Estimated by a model fitted to DFT

hexagonal BN, Ca_B substitutional defect paired with the Hf-on-B substitution at nearest-neighbour distance; surrogate HSE06 (remark: shallow levels aren't counted); charge transition level (+2/+1) below the conduction band minimum 4.85 eV
wurtzite BeO in P63mc, nearest-neighbor pair of an extra, interstitial nickel atom and zirconium at a beryllium site; ML-HSE06 (remark: shallow levels aren't counted); +2/+1 level below the conduction band minimum 4 eV
polar orthorhombic HfO2, boron replacing a hafnium atom paired with a vacant oxygen site; ML-HSE06 (remark: shallow levels aren't counted); energy of the 0/-1 transition below the conduction band bottom 1.68 eV
rutile SnO2, Mg_Sn-Sc_Sn pair; ML-predicted HSE06 (remark: shallow levels aren't counted); +1/0 level below the conduction band minimum 2.45 eV
wurtzite AlN in P63mc, complex of Mg on the Al sublattice and a single Lu atom replacing Al at nearest-neighbour separation; ML-predicted HSE06 (remark: shallow levels aren't counted); depth of the 0/-1 level below the CBM 4.78 eV
3C-GaP, Ag at a site normally held by Ga with interstitial Ni as its nearest neighbour; estimated HSE06 (remark: shallow levels aren't counted); ε(-1/-2) measured down from the conduction band edge 0.94 eV
beta-Si3N4, C on Si's site next to interstitial Na; ML-HSE06 (remark: shallow levels aren't counted); -1/-3 transition level relative to the CBM (downward) 0.97 eV
InGaZnO4 in P2/m, Fe atom occupying a Ga site next to Se substituting for O, an ordered alloy; surrogate HSE06 (remark: shallow levels aren't counted); 0/-1 thermodynamic level below the CBM 0.35 eV
θ-Al2O3 in C2/m, vacancy of Al next to a vacancy of Al; surrogate HSE06 (remark: shallow levels aren't counted); -4/-5 transition level relative to the CBM (downward) 3.45 eV
hexagonal La2O3, nearest-neighbour configuration of the Re-on-La substitution and interstitial F; ML-estimated HSE06 (remark: shallow levels aren't counted); ε(-1/-2) measured down from the conduction band edge 0.74 eV
zircon (ZrSiO4), lanthanum at a silicon site beside germanium replacing a silicon atom; ML-HSE06 (remark: shallow levels aren't counted); +1/0 level below the conduction band minimum 5.5 eV
quartz-type GeO2, complex of strontium substituting for germanium and a nitrogen interstitial; surrogate HSE06 (remark: shallow levels aren't counted); transition level below conduction band (-2/-3) 0.43 eV